{"compound": "melt-quenched amorphous Zn-W-Zr-O (cation ratio Zn:W:Zr = 82:12:6)", "method": "ML-DFT (r2SCAN)", "remark": "a learned potential made the glass", "low-frequency dielectric constant": 15}
{"compound": "RbAs2Se4", "space_group": "P1, No. 1", "method": "ML-r²SCAN+rVV10", "estimated band gap [eV]": 1.4}